Predictions of a model fitted to DFT for materials that may not exist (not first-principles results).

Compound; Symmetry; System; Functional; Defect formation enthalpy ΔHf [eV]
orthorhombic Sr5(BiO3)3F; Pnma; neutral point defect Va_{Sr}, strontium-rich environment; ML-r2SCAN; 8.70
rhombohedral YNbC2; R-3m; neutral point defect Va_{C}, carbon-rich environment; ML-r2SCAN; 0.09
rhombohedral LiMoBi2; R3m; neutral point defect Va_{Bi}, bismuth-rich environment; ML-r2SCAN; 1.34
orthorhombic MgSn2O5; Cmcm; neutral point defect Va_{Mg}, magnesium-rich environment; ML-r2SCAN; 9.44
orthorhombic ScVO2Br2; Pmm2; neutral point defect Va_{O}, oxygen-rich environment; ML-r2SCAN+U; 5.76
monoclinic Co5CuGa6; P2/m; neutral point defect Va_{Co}, cobalt-rich environment; ML-r2SCAN; 0.17
tetragonal ScTaCN; P4/nmm; neutral point defect Va_{N}, nitrogen-rich environment; ML-r2SCAN; 3.21
Ca3Ge9B36C; R3m; neutral Ca vacancy, Ca-rich; ML-r2SCAN; 4.58
orthorhombic YPd2Cu; Pnma; neutral point defect Va_{Cu}, copper-rich environment; ML-r2SCAN; 0.74
SrNi2S3; P41212; neutral S vacancy, S-rich; ML-r2SCAN+rVV10; 2.54
hexagonal niobium diboride; P6/mmm; neutral point defect Va_{Nb}, niobium-rich environment; ML-r2SCAN; 1.17
TaSbAs; C2/m; neutral As vacancy, As-rich; ML-r2SCAN; 2.83
tetragonal CuAu; P4/mmm; neutral point defect Va_{Cu}, copper-rich environment; ML-r2SCAN; 0.39
V3N2; P4/m; neutral V vacancy, V-rich; ML-r2SCAN; 2.06
hexagonal ordered LiTa0.5Nb0.5S2; P-6m2; neutral point defect Va_{Nb}, niobium-rich environment; ML-r2SCAN+rVV10; 4.70
hexagonal Zr11V5N16; P-6m2; neutral point defect Va_{N}, nitrogen-rich environment; ML-r2SCAN; 1.86
orthorhombic Bi2MoO6; Aea2; neutral point defect Va_{Bi}, bismuth-rich environment; ML-r2SCAN; 6.14
orthorhombic Zr4CN3; Cmmm; neutral point defect Va_{N}, nitrogen-rich environment; ML-r2SCAN; 3.57
hexagonal HfZrGe; P-62m; neutral point defect Va_{Hf}, hafnium-rich environment; ML-r2SCAN; 3.44
tetragonal AlV4B4; P42/n; neutral point defect Va_{Al}, aluminum-rich environment; ML-r2SCAN; 2.47
Ni3ZrO5; P21/c; neutral Ni vacancy, Ni-rich; ML-r2SCAN+U; 3.65
Nd7Ti5Tl7Sb20; I-42d; neutral Tl vacancy, Tl-rich; ML-r2SCAN; 0.55
monoclinic Ba3TlN; C2/m; neutral point defect Va_{N}, nitrogen-rich environment; ML-r2SCAN; 1.26
rhombohedral Lu6Y4Te15; R-3c; neutral point defect Va_{Te}, tellurium-rich environment; ML-r2SCAN+rVV10; 3.86
rhombohedral Ba7Ca14Cd12Sb12Te15; R-3m; neutral point defect Va_{Sb}, antimony-rich environment; ML-r2SCAN+rVV10; 2.20
tetragonal Sc2Zn2In; P4/mbm; neutral point defect Va_{Zn}, zinc-rich environment; ML-r2SCAN; 1.24
rhombohedral LaTiN2; R-3m; neutral point defect Va_{N}, nitrogen-rich environment; ML-r2SCAN; 3.12
rhombohedral LaAgO3; R-3c; neutral point defect Va_{O}, oxygen-rich environment; ML-r2SCAN; 1.10
orthorhombic Ho2TeS2; Immm; neutral point defect Va_{S}, sulfur-rich environment; ML-r2SCAN+rVV10; 4.97
trigonal InGa2F9; P321; neutral point defect Va_{F}, fluorine-rich environment; ML-r2SCAN+U; 5.22
orthorhombic Co3PdSb12; Pca21; neutral point defect Va_{Sb}, antimony-rich environment; ML-r2SCAN; 1.61
Ho5Pt2Te2; Cmcm; neutral Ho vacancy, Ho-rich; ML-r2SCAN; 1.72